None of the values below was calculated or measured; each is a machine-learned estimate of what the named method would yield. Some random noise has been added.

The entry for an interstitial N atom at the SiGe(001) face beneath a layer of Ca (fcc) (remark: an idealized interface) records the ML-estimated r2SCAN segregation energy (final minus initial energy as the dopant leaves the semiconductor interior for the best interface site) as -3.38 eV.
For the interface segregation energy (lowest-energy interface site minus semiconductor bulk site) for an interstitial Pt atom placed at the W (bcc)-on-Ge(001) interface (remark: an idealized interface), the ML-estimated r2SCAN value is -2.4 eV.
The ML-estimated r2SCAN data give the segregation energy (negative when the best interface site is more stable than a site inside the semiconductor) for BaGe on Si(001) with a single Be atom replacing Si at the interface (remark: an idealized interface) as -1.3 eV.
System: substitutional N on the Si site at the junction of HfRu and Si(001) (remark: an idealized interface); functional: ML-estimated r2SCAN; energy of segregation (dopant at the optimal interface site minus dopant in the semiconductor): -2.0 eV.
Modelling Se on the Si sublattice at the buried interface of Co-covered Si(001) (remark: an idealized interface) with ML-estimated r2SCAN, one finds that the segregation energy per dopant atom is -1.9 eV.
The ML-estimated r2SCAN result for the interfacial segregation energy of an extra Ta atom between lattice sites at the junction of Mo3Si and Si(111) (remark: an idealized interface) is about -2.2 eV.
